compound, method, remark, result
interface of SrSn0.5Ti0.5O3 with K0.5Na0.5NbO3 (substrate: NaNbO3(001)), an ML model of a dielectric-dependent hybrid+SOC, this method failed a lab check, barrier height for holes going from SrSn0.5Ti0.5O3 to K0.5Na0.5NbO3 -0.30 eV
interface of SrSnO3 with BaZrO3 (substrate: PrScO3(001)), an ML model of a dielectric-dependent hybrid+SOC, this method failed a lab check, barrier height for holes going from SrSnO3 to BaZrO3 -0.25 eV
interface of Ba0.5Pb0.5ZrO3 with PbTiO3 (substrate: SrSnO3(001)), an ML model of a dielectric-dependent hybrid+SOC, this method failed a lab check, barrier height for holes going from Ba0.5Pb0.5ZrO3 to PbTiO3 -0.40 eV
interface of La0.5Bi0.5Ga0.75In0.25O3 with LaGaO3 (substrate: NdGaO3(001)), an ML model of a dielectric-dependent hybrid+SOC, this method failed a lab check, barrier height for holes going from La0.5Bi0.5Ga0.75In0.25O3 to LaGaO3 0.84 eV
interface of CaZrO3 with Ca0.5Pb0.5SnO3 (substrate: BaTi0.5Ge0.5O3(001)), an ML model of a dielectric-dependent hybrid+SOC, this method failed a lab check, barrier height for holes going from CaZrO3 to Ca0.5Pb0.5SnO3 -1.16 eV
β-Al1.5Ga0.5O3/β-Al0.75Ga1.25O3 on β-Ga2O3(001), an ML model of a dielectric-dependent hybrid+SOC, this method failed a lab check, barrier height for holes going from β-Al1.5Ga0.5O3 to β-Al0.75Ga1.25O3 -0.22 eV
interface of PbSnO3 with KTa0.75Nb0.25O3 (substrate: SrTiO3(001)), an ML model of a dielectric-dependent hybrid+SOC, this method failed a lab check, barrier height for holes going from PbSnO3 to KTa0.75Nb0.25O3 0.71 eV
interface of Y0.5Bi0.5Al0.5Lu0.5O3 with PbTiO3 (substrate: Sr0.5Ca0.5TiO3(001)), an ML model of a dielectric-dependent hybrid+SOC, this method failed a lab check, barrier height for holes going from Y0.5Bi0.5Al0.5Lu0.5O3 to PbTiO3 -0.07 eV
interface of β-Al1.5In0.25Ga0.25O3 with β-AlIn0.25Ga0.75O3 (substrate: β-Al1.5Ga0.5O3(−201)), an ML model of a dielectric-dependent hybrid+SOC, this method failed a lab check, barrier height for holes going from β-Al1.5In0.25Ga0.25O3 to β-AlIn0.25Ga0.75O3 -0.13 eV
interface of PbHf0.25Ti0.75O3 with PbHfO3 (substrate: LaAl0.75Sc0.25O3(001)), an ML model of a dielectric-dependent hybrid+SOC, this method failed a lab check, barrier height for holes going from PbHf0.25Ti0.75O3 to PbHfO3 0.19 eV
interface of PbZr0.25Ti0.75O3 with YScO3 (substrate: NaTaO3(001)), an ML model of a dielectric-dependent hybrid+SOC, this method failed a lab check, barrier height for holes going from PbZr0.25Ti0.75O3 to YScO3 1.12 eV
interface of BiAl0.25Y0.75O3 with Ba0.5Ca0.5ZrO3 (substrate: KTaO3(001)), an ML model of a dielectric-dependent hybrid+SOC, this method failed a lab check, barrier height for holes going from BiAl0.25Y0.75O3 to Ba0.5Ca0.5ZrO3 1.42 eV
interface of NaTaO3 with BaSnO3 (substrate: SrTiO3(001)), an ML model of a dielectric-dependent hybrid+SOC, this method failed a lab check, barrier height for holes going from NaTaO3 to BaSnO3 0.19 eV
β-Al0.25Ga1.75O3/β-Al0.5In0.5GaO3 on β-Al0.5Ga1.5O3(010), an ML model of a dielectric-dependent hybrid+SOC, this method failed a lab check, barrier height for holes going from β-Al0.25Ga1.75O3 to β-Al0.5In0.5GaO3 -0.23 eV
interface of Sr0.5Pb0.5TiO3 with Ba0.5Sr0.5TiO3 (substrate: NaNbO3(001)), an ML model of a dielectric-dependent hybrid+SOC, this method failed a lab check, barrier height for holes going from Sr0.5Pb0.5TiO3 to Ba0.5Sr0.5TiO3 0.91 eV
interface of LaScO3 with PbHf0.25Sn0.75O3 (substrate: LaScO3(001)), an ML model of a dielectric-dependent hybrid+SOC, this method failed a lab check, barrier height for holes going from LaScO3 to PbHf0.25Sn0.75O3 -0.58 eV
interface of La0.5Y0.5Al0.75In0.25O3 with La0.5Bi0.5LuO3 (substrate: BaSn0.25Ti0.75O3(001)), an ML model of a dielectric-dependent hybrid+SOC, this method failed a lab check, barrier height for holes going from La0.5Y0.5Al0.75In0.25O3 to La0.5Bi0.5LuO3 -1.14 eV
interface of AgNbO3 with KTa0.5Nb0.5O3 (substrate: NaNbO3(001)), an ML model of a dielectric-dependent hybrid+SOC, this method failed a lab check, barrier height for holes going from AgNbO3 to KTa0.5Nb0.5O3 1.08 eV
interface of SrHfO3 with SrZr0.5Ge0.5O3 (substrate: AgSbO3(001)), an ML model of a dielectric-dependent hybrid+SOC, this method failed a lab check, barrier height for holes going from SrHfO3 to SrZr0.5Ge0.5O3 0.04 eV
interface of La0.5Bi0.5AlO3 with SrHfO3 (substrate: BaSnO3(001)), an ML model of a dielectric-dependent hybrid+SOC, this method failed a lab check, barrier height for holes going from La0.5Bi0.5AlO3 to SrHfO3 0.70 eV
interface of β-(In0.25Ga0.75)2O3 with β-Al1.25In0.25Ga0.5O3 (substrate: β-In0.25Ga1.75O3(−201)), an ML model of a dielectric-dependent hybrid+SOC, this method failed a lab check, barrier height for holes going from β-In0.5Ga1.5O3 to β-Al1.25In0.25Ga0.5O3 0.40 eV
CaTiO3/LaAl0.75In0.25O3 on Sr0.5Pb0.5HfO3(001), an ML model of a dielectric-dependent hybrid+SOC, this method failed a lab check, barrier height for holes going from CaTiO3 to LaAl0.75In0.25O3 0.32 eV
interface of β-Ga2O3 with β-AlGaO3 (substrate: β-Al0.5In0.5GaO3(010)), an ML model of a dielectric-dependent hybrid+SOC, this method failed a lab check, barrier height for holes going from β-Ga2O3 to β-AlGaO3 0.02 eV
interface of KTaO3 with BaZr0.25Ti0.75O3 (substrate: SrSnO3(001)), an ML model of a dielectric-dependent hybrid+SOC, this method failed a lab check, barrier height for holes going from KTaO3 to BaZr0.25Ti0.75O3 -0.05 eV
interface of β-Al1.25In0.25Ga0.5O3 with β-AlIn0.5Ga0.5O3 (substrate: β-Al0.5Ga1.5O3(−201)), an ML model of a dielectric-dependent hybrid+SOC, this method failed a lab check, barrier height for holes going from β-Al1.25In0.25Ga0.5O3 to β-AlIn0.5Ga0.5O3 -0.38 eV
interface of La0.5Y0.5Al0.75Sc0.25O3 with CaSnO3 (substrate: KTa0.5Nb0.5O3(001)), an ML model of a dielectric-dependent hybrid+SOC, this method failed a lab check, barrier height for holes going from La0.5Y0.5Al0.75Sc0.25O3 to CaSnO3 0.73 eV
interface of Ba0.5Ca0.5TiO3 with SrTiO3 (substrate: KTaO3(001)), an ML model of a dielectric-dependent hybrid+SOC, this method failed a lab check, barrier height for holes going from Ba0.5Ca0.5TiO3 to SrTiO3 -0.08 eV
PbTiO3/Ba0.5Pb0.5HfO3 on NaSbO3(001), an ML model of a dielectric-dependent hybrid+SOC, this method failed a lab check, barrier height for holes going from PbTiO3 to Ba0.5Pb0.5HfO3 0.56 eV
β-Al1.25In0.25Ga0.5O3/β-Al1.25Ga0.75O3 on β-Al0.5Ga1.5O3(010), an ML model of a dielectric-dependent hybrid+SOC, this method failed a lab check, barrier height for holes going from β-Al1.25In0.25Ga0.5O3 to β-Al1.25Ga0.75O3 -0.08 eV
YAl0.25In0.75O3/Sr0.5Pb0.5Hf0.5Ti0.5O3 on BaTiO3(001), an ML model of a dielectric-dependent hybrid+SOC, this method failed a lab check, barrier height for holes going from YAl0.25In0.75O3 to Sr0.5Pb0.5Hf0.5Ti0.5O3 -0.78 eV
interface of Ba0.5Pb0.5SnO3 with SrSnO3 (substrate: KNbO3(001)), an ML model of a dielectric-dependent hybrid+SOC, this method failed a lab check, barrier height for holes going from Ba0.5Pb0.5SnO3 to SrSnO3 0.82 eV
β-In0.5Ga1.5O3/β-Ga2O3 on β-Al1.5In0.5O3(−201), an ML model of a dielectric-dependent hybrid+SOC, this method failed a lab check, barrier height for holes going from β-In0.5Ga1.5O3 to β-Ga2O3 0.31 eV